Estimates for ideal, clean interfaces

Compound	Theory	Remark	Interfacial work of separation [J/m^2]
ScN(100) with a SnO₂(100) overlayer	ML-predicted r2SCAN+rVV10	-	1.53
CsCl(110) with a SrSe(100) overlayer	ML-predicted r2SCAN+rVV10	-	0.28
MgO(100) with a CrSi₂(101̄0) overlayer	ML-predicted r2SCAN+rVV10	-	1.01
Fm-3m Ir(100) on I41/amd TiO2(112)	ML-predicted r2SCAN+rVV10	this method failed a lab check: work of separation	1.73
Mo(110) coating on W₅Si₃(101)	ML-predicted r2SCAN+rVV10	this method has passed no lab check, and failed one on pairs that react	4.78
HfH₂(101) with a TbAs(100) overlayer	ML-predicted r2SCAN+rVV10	-	1.48
Ti(0001) coating on BaO(001)	ML-predicted r2SCAN+rVV10	this method failed a lab check: a work of adhesion's change between two substrates	1.63
Mo₂C(101) with a Ho(101̄1) overlayer	ML-predicted r2SCAN+rVV10	-	3.97
ZrTe₂(0001) with a Ni₅Ge₃(100) overlayer	ML-predicted r2SCAN+rVV10	-	1.18
P-3m1 Ta2C(0001) on P42/mnm TiO2(100)	ML-predicted r2SCAN+rVV10	this method failed a lab check: work of separation	2.47
TaB₂(101̄1) with a Nb₃Sn(110) overlayer	ML-predicted r2SCAN+rVV10	-	4.35
CuZn(110) coating on TaN-terminated Ta₂N(1̄21̄1)	ML-predicted r2SCAN+rVV10	this method has passed no lab check, and failed one on pairs that react	3.09
TiIr₃(100) with a HfRu(110) overlayer	ML-predicted r2SCAN+rVV10	-	5.26
ZnSe(110) with a NaYS₂(101̄4) overlayer	ML-predicted r2SCAN+rVV10	-	0.56
cubic La(110) with a PrMg₂(100) overlayer	ML-predicted r2SCAN+rVV10	-	1.74
RhSi(100) with a LiPd(0001) overlayer	ML-predicted r2SCAN+rVV10	-	2.76